Values estimated by a neural network for real and hypothetical materials.

ML lead iodide in contact with gold(111) by ML-r2SCAN+rVV10 with HSE06 band edges (remark: this method failed a lab check) → E_c − E_F at the interface 0.28 eV
ML molybdenum diselenide in contact with palladium(111) by ML-r2SCAN+rVV10 → rigid work of separation 1.32 J m⁻²
Nb₂PbO₆ (C2/m) by ML-r2SCAN → shear elastic modulus 44.7 GPa
SnNb2O6 (P3) by ML-r2SCAN and HSE06 → ion-clamped dielectric constant 5.06